Estimates for ideal, clean interfaces

When cubic LaMg(110)/tetragonal AgAlS$_2$(101) is calculated with ML-r2SCAN+rVV10 (remark: this method failed a lab check: work of separation), the W$_{sep}$ is 2 J m⁻². When cubic Sr$_3$SnO(110)/monoclinic SrBi$_2$O$_4$(100) is calculated with ML-r2SCAN+rVV10 (remark: this method failed a lab check: work of separation), the W$_{sep}$ is 0.5 J m⁻².